Surrogate-model predictions

Formula, Case, Method, Fixed-charge binding energy for Fe_Hf(-1) + Si_Hf(0) → Fe_Hf–Si_Hf(-1) [eV]
monoclinic HfO2, complex of substitutional Fe on the Hf sublattice and Si at a Hf site, ML-HSE06, 0.31